Surrogate-model predictions for real and hypothetical materials (not first-principles results)

[ML-r2SCAN+rVV10 with HSE06 band edges] Zr(0001) on In2O3(110) (bixbyite structure): barrier height Φ_Bn = -0.51 eV